At the ML-DFT-r2SCAN level, Mo2Co5Ir9 (space group P-6m2) shows an E_form of -0.08 eV per atom.